Machine-learning estimates for materials that may not exist:

| Compound | Symmetry | Functional | Remark | Result |
|---|---|---|---|---|
| calcium zinc selenide (CaZnSe2) | P3m1 | ML-DFT-HSE06 | - | predicted band gap 2.16 eV |
| (100)-oriented Ag4Te15Au6 surface | Pmm2 | ML-r2SCAN+rVV10 | - | work function 4.98 eV |
| magnesium gallium oxide (Mg2GaO3) | P-3m1 | ML-DFT-r2SCAN | - | formation energy from the elements -2.48 eV atom⁻¹ |
| LaZn5(10-10) deposited on Na2O(111) | - | ML-r2SCAN+rVV10 | this method failed a lab check | W_sep 1.09 J m⁻² |